Machine-learning estimates, not calculations

We ran ML-estimated r2SCAN+rVV10 on the Lu$_2$Ti$_2$O$_7$(110) [Fd$\bar{3}$m]/ZrO$_2$(110) [Pca2$_1$] interface and found that its W$_{sep}$ is 2.14 J/m^2.